# Properties predicted by machine learning for possibly hypothetical materials

crystal; space group; theory; bare plasma frequency ωpl [eV]
Al4Ga4Zn; I4/mmm; ML-DFT-r2SCAN; 9.9
NiWP8; P-31c; ML-DFT-r2SCAN; 1.9
ordered Zr0.75Ti0.25; Imm2; ML-DFT-r2SCAN; 3.4
SnGa14In; Amm2; ML-DFT-r2SCAN; 7.5
Cu3InP2; P6/mmm; ML-DFT-r2SCAN; 4.5
Au3Al3Sc3Y2La; P1; ML-DFT-r2SCAN; 2.2
Au3ZnY4; Imm2; ML-DFT-r2SCAN; 3.2
Al4GeP3; P-43m; ML-DFT-r2SCAN; 3.0
Rh7Ca4P6; Im-3m; ML-DFT-r2SCAN; 2.6
Al8Cu4Pr; I4/mmm; ML-DFT-r2SCAN; 4.4
Pd7MnSb2As2; I4/mmm; ML-DFT-r2SCAN; 4.6
PtFe6Ge; Pm-3; ML-DFT-r2SCAN; 4.4
Zr3CTe3; I-4c2; ML-r2SCAN+rVV10; 2.3
CoMnGe; P-62m; ML-DFT-r2SCAN; 3.4
RuInBa3; C2/m; ML-r2SCAN+rVV10; 1.9
Hf3Rh2CuAl3; P-62m; ML-DFT-r2SCAN; 3.4